Machine-learning estimates (not calculations):

Rh(111)/rhombohedral perovskite-structured LaAlO3(11−20) stack by ML-r2SCAN+rVV10 with HSE06 band edges -> electron barrier 2.03 eV
In32RuAs7P24(100) (P1) by ML-r²SCAN -> ionization potential 4.95 eV
P6/mmm TiB2(0001) on P212121 GeF2(101) by ML-r2SCAN+rVV10 with HSE06 band edges (remark: this method failed a lab check) -> electron barrier 2.39 eV
TiSi2(001) (Fddd)/GaSb(111)B Schottky contact, lattice match 2 by ML-r2SCAN+rVV10 with HSE06 band edges (remark: this method failed a lab check) -> electron barrier 0.62 eV
Sn(100)/rock salt-structured NaCl(001) stack by ML-r2SCAN+rVV10 with HSE06 band edges -> electron barrier 3.13 eV
Cu3ZnO4 (P-4m2), O and Cu on each other's sites, charge: 0 by ML-r²SCAN -> energy to exchange two nearby atoms 4.95 eV
P-3m1 ZrS2(0001) on I-42d CuAlSe2(101) by ML-r2SCAN+rVV10 (remark: this method failed a lab check) -> work of separation 0.28 J/m²
TaSe2/ML MoTe2 junction by ML-r2SCAN+rVV10 with HSE06 band edges (remark: this method failed a lab check) -> electron barrier 1.37 eV
Na2AuC4 (C2/m) by ML-HSE06 -> static dielectric constant 8.1
NbSe2/ML ZrS2 junction by ML-r2SCAN+rVV10 -> unrelaxed work of separation 0.25 J/m²
TaScO4 (P2/c), silver at an interstitial site by an ML model of the study of a defect (r2SCAN, against HSE06's band edges) (remark: further charges may be stable) -> defect's formation energy in mid-gap, under the growth that favours it 4.21 eV
Ag2BaGeS4(001) on Ga2AsP(001) [zincblende (100)] by ML-r2SCAN+rVV10 (remark: this method failed a lab check) -> work of separation 0.81 J/m²
Pt6Pd6BiY5 (P-3) by ML-r²SCAN -> shear modulus 36.1 GPa
β-Al0.25In0.25Ga1.5O3/β-Al1.5In0.5O3 on β-AlGaO3(001) by an ML model of a dielectric-dependent hybrid + SOC (remark: this method failed a lab check) -> hole barrier from the first layer into the second 0.25 eV
CuZnMg4Ca4O10 (P-1) by ML-r2SCANh (remark: without LO-TO splitting) -> highest zone-center phonon 611 cm-1
Ir(100)/NdN(100) Schottky contact by ML-r2SCAN+rVV10 with HSE06 band edges (remark: this method failed a lab check; 4f levels left out) -> electron barrier -0.17 eV